Surrogate-model predictions for possibly hypothetical materials (not simulated directly):

crystal  symmetry  theory  result
Fe1 O24 Ti4 V6  P$\bar{1}$  ML-HSE  optical dielectric constant 4.66
Sr3Ge2O7  I4/mmm  ML-HSE06, on the structure from r²SCAN  optical dielectric constant ε$_{∞}$ calculated with HSE06 3.71